However they are worded, all statements below give machine-learned estimates of the named method's results, not calculations or measurements. Some random noise has been added.

For reference, the surrogate r2SCAN+rVV10 relaxed film-substrate work of separation for a film of Pt(001) on antifluorite-type Li2O(110) with 7.9e14 atoms/cm² of H at the interface (remark: this method failed a lab check: a work of adhesion's change between two substrates) is 1.4 J/m².
At the surrogate r2SCAN+rVV10 level, the work of separation (relaxed separated slabs minus the joined interface, per unit area, with the impurity on its preferred side) for the Ta(110)/fluorite-type SrF2(111) junction incorporating 1.0e15 Cr atoms per square centimetre (remark: this method failed a lab check: a work of adhesion's change between two substrates) is 0.7 J/m².
We consider an overlayer of Ru(0001) on B-ended HfB2(0001) (aluminium diboride structure) with B impurities at 6.7e14 cm⁻² at the buried interface (remark: this method has passed no lab check, and failed one on pairs that react), for which the surrogate r2SCAN+rVV10 relaxed work of separation (cost per unit area of detaching the film, with the impurity on the more favourable face) is 4.0 J/m².
Note that the surrogate r2SCAN+rVV10 work of separation for Pt(111) bonded to delafossite-type PtCoO2(01-12) with H at a dose of 7.7e14 cm^-2 in between (remark: this method has passed no lab check, and failed one on pairs that react) is 1.52 J/m2.
At the surrogate r2SCAN level, the work of separation (relaxed separated slabs minus the joined interface, per unit area, with the impurity on its preferred side) for the Au(111)/O-ended delafossite-type PtCoO2(0001) interface after the addition of O impurities at 2.1e14 cm⁻² (remark: not checked against measurements) is 0.3 J/m2.
This section concerns Mg(0001)/YOF(0001) (rhombohedral oxyfluoride structure) with Mg at 5.8 atoms per nm² between film and substrate (remark: this method failed a lab check: a work of adhesion's change between two substrates), whose relaxed interfacial work of separation in surrogate r2SCAN+rVV10 is 0.7 J/m2.
Note on Cd(0001) in contact with LiTaO3(11-20) (lithium niobate structure) across an interface containing 1.2e15 C atoms per square centimetre (remark: this method failed a lab check: a work of adhesion's change between two substrates): work of adhesion (energy per area to part the interface into relaxed surfaces, leaving the impurity where the energy is lower) with surrogate r2SCAN+rVV10 is about 0.7 J/m2.
As for Ni(001) in contact with Mg-ended KMgF3(001) (cubic perovskite structure) across an interface containing P at a coverage of 2/3 ML (remark: not checked against measurements), the relaxed separation energy per unit area with surrogate r2SCAN comes out at 0.1 J/m2.
Using surrogate r2SCAN+rVV10, we find that the interfacial work of separation (both surfaces relaxed, impurity retained by the one that binds it more strongly) for Co(0001) deposited over an amount of B equivalent to 0.17 ML on TiN(110) (rock salt structure) (remark: this method has passed no lab check, and failed one on pairs that react) is about 3.4 J/m2.
Estimated impurity-modified work of separation for Mo(110) on NbC(001) (rock salt structure) with 7.0e14 C atoms per square centimetre trapped beneath the film (remark: not checked against measurements) (surrogate r2SCAN): about 2.74 J/m².
